Machine-learning estimates, not calculations

Heusler Co$_2$FeSi(111) on top of rhombohedral RbSmO$_2$(10$\bar{1}$4) by ML-r2SCAN+rVV10 (remark: this method failed a lab check: work of separation) → W$_{sep}$ 1.35 J/m^2
rhombohedral Sb(0001) on top of zinc-blende AlSb(110) by ML-r2SCAN+rVV10 (remark: this method failed a lab check: work of separation) → W$_{sep}$ 0.26 J/m^2
tetragonal TaTe$_4$(100) on top of FeB-type ZrGe(001) by ML-r2SCAN+rVV10 → W$_{sep}$ 0.89 J/m^2
P-3m1 Hf2N2S(0001) on P63mc AlN(0001)A by ML-r2SCAN+rVV10 → W$_{sep}$ 3.48 J/m^2